These calculated values have been blurred a little, so none is exact

Formula	Symmetry	Case	Method	Binding energy (positive if they attract) (between neutral defects) [eV]
monoclinic ZrO2	P21/c	C on O's site next to Y on Zr's site	approximate HSE06	3.11